In5Tm3Gd8O3 (I4/mmm, #139)
functional: ML-r²SCAN+rVV10
bulk modulus: 74 GPa

Nd28TeRh2Se2O46 (Pmmm, #47)
functional: ML-r²SCAN+U
bulk modulus: 125 GPa

Cr4RuSr23O32 (P1, #1)
functional: ML-r2SCAN
bulk modulus: 95 GPa

Y3Co2Al5 (P4/mbm)
functional: ML-r2SCAN
bulk modulus: 90 GPa

Sn4Ir4Y3 (Immm, #71)
functional: ML-r2SCAN
bulk modulus: 131 GPa

Cs4UO11C3 (Cc, #9)
functional: ML-r2SCAN
bulk modulus: 25.5 GPa

Ru3PtAc4 (Pmmm, #47)
functional: ML-r2SCAN
bulk modulus: 78 GPa

MgGeN2 (Cm, #8)
functional: ML-PBEsol
bulk modulus: 153 GPa

Ga2InMg2SbTe5 (C2/c, #15)
functional: ML-r²SCAN+rVV10
bulk modulus: 33.9 GPa

Lu3OS2 (P-3m1)
functional: ML-r2SCAN
bulk modulus: 118 GPa

K4SnSi7As12 (C2/c)
functional: ML-r2SCAN
bulk modulus: 34.7 GPa

Rb2KCsCl4 (Cmmm, #65)
functional: ML-r²SCAN+rVV10
bulk modulus: 17.8 GPa